Machine-learning estimates.

ML-r2SCAN meta-GGA run on ZnPtZr2 (P4/mmm) finished: calculated density = 10.0 g/cm3
ML-r2SCAN meta-GGA run on Cs2Na3P3O10 (C2/c) finished: calculated density = 3.42 g/cm3
ML-r2SCAN+rVV10 run on Rb2PdI2Br4 (I4/mmm) finished: calculated density = 4.78 g/cm3
ML-r2SCAN+U run on Ga2Mo3O12 (Pc) finished: calculated density = 3.98 g/cm3